Estimates for ideal, clean interfaces

Formula & Method & Work of separation [J/m²] \\
\hline
MgB$_{4}$ (100) (Pnma)/BaSiO$_{3}$ (001) (P2$_{1}$2$_{1}$2$_{1}$) interface & surrogate r2SCAN+rVV10 & 1.03 \\
I41/a BaWO4(001) on Pna21 BiInO3(100) & surrogate r2SCAN+rVV10 & 0.87 \\